Rough figures, taken from calculations and perturbed at random

HfO2 [Pca21], Al on Hf's site next to N on O's site / approximate HSE06 / defect-pair binding energy for Al_Hf(-1) + N_O(-1) → Al_Hf–N_O(-2) -0.01 eV
wurtzite AlN, B_Al-V_Al pair / approximate HSE06 (remark: B_Al–v_Al can rearrange into a lower defect; v_Al can rearrange into a lower defect) / fixed-charge binding energy for B_Al(0) + v_Al(0) → B_Al–v_Al(0) 0.22 eV
alpha-Al2O3, Ti_Al-Zn_Al pair / approximate HSE06 / ε(+2/+1) referenced to the valence band edge 0.34 eV
Hf0.5Zr0.5O2 in hafnia's polar orthorhombic form, with Hf and Zr in alternate (001) planes, complex of a single C atom replacing O and one Y atom in place of a host Zr atom at nearest-neighbour separation / approximate HSE06 / binding energy (positive if they attract) (C_O(+2) + Y_Zr(-1) → C_O–Y_Zr(+1)) 0.4 eV